formula  space group  system  theory  result
ordered CaSn$_{0.5}$Ge$_{0.5}$S$_{2}$(110) surface  Cm  -  ML-r2SCAN+rVV10  IP 4.55 eV
Ir  Fm$\bar{3}$m  isolated Zn solute atom  ML-r²SCAN  solution energy relative to the elemental solute -0.20 eV